formula, space group, system, functional, remark, result
Pb2Pd4O9F2, C2/m, "(010) surface, from the bulk band edges", ML-r2SCAN, -, ionisation energy 5.99 eV
La3Ta gate electrode on amorphous ZrO2, -, -, ML-r2SCAN, a learned potential made the glass; this method failed a lab check, effective work function (EWF) 3.58 eV
TaHf2SnN, Cmcm, -, ML-r2SCAN, -, bulk resistivity at room temperature 45.4 micro-ohm cm
Hf2TaB6, Pcca, -, ML-r2SCAN, -, shear modulus G 229 GPa
YbGaAlSe2Sb2, P4, (110) surface plane, ML-r2SCAN, -, WF 4.27 eV
amorphous Hf59Ta32Si9 oxide, -, -, ML-r2SCAN, a learned potential made the glass, static dielectric constant ε0 16.7
Cs3NaPb2S4, P1, -, ML-HSE06, -, predicted bandgap energy 2.50 eV
SnNp2O6, C2/m, -, ML-r2SCAN, -, predicted bandgap energy 0.51 eV